# Output of a DFT surrogate for real and hypothetical materials

With ML-r2SCAN with hybrid band edges, we obtain for a-NdNbO4 in contact with 1L WS2 (remark: a learned potential made the glass; this method failed a lab check; 4f levels left out) an electron barrier of 1.64 eV. With ML-r2SCAN with hybrid band edges, we obtain for a-Al0.8Hf0.2O1.6 in contact with Si3Ge (remark: a learned potential made the glass; this method failed a lab check) an electron barrier of 1.96 eV. Calculations on amorphous P0.6Si0.4O2.3 on 4H-SiC with ML-r2SCAN with hybrid band edges (remark: a learned potential made the glass; this method failed a lab check) yield an electron barrier of 4.33 eV. With ML-r2SCAN with hybrid band edges, we obtain for a-La0.6Al0.4O0.91N0.39 in contact with GaAs (remark: a learned potential made the glass; this method failed a lab check) an electron barrier of 1.46 eV.